Machine-learning estimates, not calculations

{"compound": "monoclinic ZrO2", "space_group": "P21/c", "system": "Ba on Zr's site next to La on Zr's site", "method": "ML-predicted HSE06", "remark": "shallow levels aren't counted", "(0/-) thermodynamic transition level above the valence band edge [eV]": 0.89}
{"compound": "indium phosphide", "system": "Lu–vacancy complex (Lu_In–v_In)", "method": "ML-HSE06", "remark": "shallow levels aren't counted", "(2-/3-) thermodynamic transition level above the valence band edge [eV]": 1.02}
{"compound": "4H-silicon carbide", "system": "Se–Si complex (Se_C–Si_C)", "method": "estimated HSE06", "remark": "shallow levels aren't counted", "(+/0) thermodynamic transition level above the valence band edge [eV]": 2.57}
{"compound": "corundum alumina", "system": "interstitial Sn diffusion, charge state +2", "method": "ML-estimated HSE06", "migration barrier [eV]": 2.48}
{"compound": "bixbyite indium oxide", "space_group": "Ia-3, cubic", "system": "Mo–Ti complex (Mo_In–Ti_In)", "method": "ML-estimated HSE06", "remark": "shallow levels aren't counted", "(4+/3+) thermodynamic transition level above the valence band edge [eV]": 1.4}
{"compound": "α-quartz germanium dioxide", "system": "interstitial Mn diffusion, charge state 0", "method": "estimated r2SCAN", "migration barrier [eV]": 0.28}
{"compound": "silicon", "system": "Ag–Cl complex (Ag_Si–Cl_Si)", "method": "ML-estimated HSE06", "remark": "shallow levels aren't counted", "(+/0) thermodynamic transition level above the valence band edge [eV]": 0.64}
{"compound": "monoclinic HfO2", "space_group": "P21/c", "system": "Lu on Hf's site next to interstitial C", "method": "ML-HSE06", "association energy for Lu_Hf[-] + C_i[-] -> (Lu_Hf-C_i)[2-] (positive means attraction) [eV]": 0.02}
{"compound": "monoclinic IGZO", "space_group": "P2/m, monoclinic", "system": "Hf–Re complex (Hf_In–Re_Ga), alloy with ordered site occupancy", "method": "ML-estimated HSE06", "association energy for Hf_In[+] + Re_Ga[+] -> (Hf_In-Re_Ga)[2+] (positive means attraction) [eV]": -0.15}
{"compound": "aluminum nitride", "system": "In–P complex (In_Al–P_N)", "method": "ML-predicted HSE06", "remark": "shallow levels aren't counted", "(+/0) thermodynamic transition level below the conduction band edge [eV]": 4.57}
{"compound": "low quartz (silica)", "system": "Cu–Li complex (Cu_i–Li_i)", "method": "ML-estimated HSE06", "remark": "shallow levels aren't counted", "(0/2-) thermodynamic transition level above the valence band edge [eV]": 7.76}
{"compound": "bulk 2H-tungsten diselenide", "system": "interstitial Hf diffusion, charge state +1", "method": "estimated HSE06", "migration barrier [eV]": 1.9}
{"compound": "cubic yttrium oxide", "system": "Mg–Na complex (Mg_Y–Na_Y)", "method": "ML-predicted HSE06", "remark": "shallow levels aren't counted", "(2-/3-) thermodynamic transition level above the valence band edge [eV]": 1.73}
{"compound": "zinc selenide", "system": "interstitial Bi diffusion, charge state +3", "method": "surrogate r2SCAN", "migration barrier [eV]": 1.22}
{"compound": "ordered zinc blende In0.5Ga0.5As", "system": "interstitial Si diffusion, charge state +4", "method": "surrogate HSE06", "migration barrier [eV]": 1.48}
{"compound": "β-Ga2O3", "space_group": "C2/m", "system": "C on O's site next to Mo on Ga's site", "method": "ML-estimated HSE06", "remark": "shallow levels aren't counted", "(6+/5+) thermodynamic transition level above the valence band edge [eV]": 1.28}
{"compound": "hexagonal boron nitride", "system": "pair made of a copper-for-boron substitution and a sodium-for-boron substitution", "method": "ML-estimated HSE06", "association energy for Fermi level at the conduction band minimum (positive means attraction) [eV]": -1.74}
{"compound": "cubic carbon", "space_group": "Fd-3m, cubic", "system": "Ga–S complex (Ga_C–S_C)", "method": "ML-predicted HSE06", "association energy for Ga_C[-] + S_C[0] -> (Ga_C-S_C)[-] (positive means attraction) [eV]": 0.54}
{"compound": "zinc oxide", "system": "interstitial C diffusion, charge state -2", "method": "ML-HSE06", "migration barrier [eV]": 1.6}
{"compound": "gallium arsenide", "system": "Ge–Y complex (Ge_Ga–Y_Ga)", "method": "estimated HSE06", "association energy for Fermi level in the middle of the gap (positive means attraction) [eV]": 0.03}
{"compound": "wurtzite GaN", "space_group": "P63mc", "system": "Y on Ga's site next to interstitial Ga", "method": "surrogate HSE06", "association energy for Fermi level at the conduction band minimum (positive means attraction) [eV]": 0.54}
{"compound": "monoclinic ordered Hf0.5Zr0.5O2", "space_group": "Pc, monoclinic", "system": "Na–W complex (Na_Zr–W_Hf), alloy with ordered site occupancy", "method": "ML-predicted HSE06", "remark": "shallow levels aren't counted", "(4-/5-) thermodynamic transition level below the conduction band edge [eV]": 0.21}
{"compound": "zinc blende ZnS", "space_group": "F-43m, cubic", "system": "Ag–Zr complex (Ag_Zn–Zr_Zn)", "method": "estimated HSE06", "association energy for Ag_Zn[-] + Zr_Zn[2+] -> (Ag_Zn-Zr_Zn)[+] (positive means attraction) [eV]": 0.9}
{"compound": "orthorhombic yttrium fluoride", "system": "interstitial Sc diffusion, charge state +3", "method": "estimated HSE06", "migration barrier [eV]": 1.96}